# Surrogate-model predictions for real and hypothetical materials

## La3Se4/AlSb(001) contact
ML-DFT (r2SCAN) results
interface energy per unit area: 0.44 J/m^2

## Rh on β-Ga2O3(100)
ML-DFT (r2SCAN) results
interface energy per unit area: 2.51 J/m^2

## EuSi2 on Si(110), with segregated Ir
ML-DFT (r2SCAN) results
interface energy per unit area: 0.49 J/m^2

## CoAl/InGaAs2(110) contact
ML-DFT (r2SCAN) results
interface energy per unit area: 1.41 J/m^2

## RhTe/CdTe(110) contact
ML-DFT (r2SCAN) results
interface energy per unit area: 0.44 J/m^2

## Mo2S3 on GaSb(001)
ML-DFT (r2SCAN) results
interface energy per unit area: 0.36 J/m^2

## Ni3B/InGaAs2(001) contact
ML-DFT (r2SCAN) results
interface energy per unit area: 1.13 J/m^2

## AuIn2/Ga2AsSb(110) contact
ML-DFT (r2SCAN) results
interface energy per unit area: 0.60 J/m^2

## LaGa2/H-terminated diamond(110) contact
ML-DFT (r2SCAN) results
interface energy per unit area: 0.15 J/m^2

## TiSi2 on AlN(0001)
ML-DFT (r2SCAN) results
interface energy per unit area: 2.12 J/m^2

## Ti3SiC2 on AlSb(001)
ML-DFT (r2SCAN) results
interface energy per unit area: -0.15 J/m^2

## Ti2Pd3/InP(001) contact
ML-DFT (r2SCAN) results
interface energy per unit area: -0.01 J/m^2